Compound, Theory, Remark, Threshold voltage shift ΔVth [V]
amorphous SiO2/HfO2 with an oxide layer of 75% Be and 25% Sn, ML-r2SCAN, a learned potential made the glass; this method failed a lab check; the HfO2 is largely crystalline, 0.064